{"formula": "Al2Ca7Sb10Zn4", "sg": "P-1", "xc": "ML-hybrid DFT (HSE06)", "estimated electronic band gap [eV]": 0.62}